Predictions of a model fitted to DFT for materials that may not exist (not first-principles results).

BiAs3Se6 in P21/m, at 300 K; ML-r2SCAN+rVV10; lattice thermal conductivity κl in the c direction: 0.38 W/(m·K)